ML-r2SCAN+rVV10 predicts that a neutral Ge vacancy in GeSe$_3$ [P2$_1$/m] (Ge-rich limit) has a formation enthalpy of 0.96 eV.

ML-r2SCAN predicts that a neutral Al vacancy in Ti$_2$AlC [P6$_3$/mmc] (Al-rich limit) has a formation enthalpy of 3.10 eV.

ML-r2SCAN+rVV10 predicts that a neutral N vacancy in La$_3$AlN [Pm-3m] (N-rich limit) has a formation enthalpy of 4.13 eV.

ML-r2SCAN gives a neutral K vacancy in KBa$_2$AsO [Pnma] (K-rich limit) a formation enthalpy of 1.49 eV.

ML-r2SCAN gives a neutral Cu vacancy in NbCu12 [I4/mmm] (Cu-rich) a formation enthalpy of 1.02 eV.

ML-r2SCAN+rVV10 gives a neutral Cd vacancy in Cd4Te3Se [I-42m] (Cd-rich) a formation enthalpy of 2.90 eV.

ML-r2SCAN gives a neutral B vacancy in Rh$_8$Ir$_5$B$_4$ [Cmmm] (B-rich limit) a formation enthalpy of 1.20 eV.

ML-r2SCAN predicts that a neutral S vacancy in NaScHf2S6 [C2/m] (S-rich) has a formation enthalpy of 4.35 eV.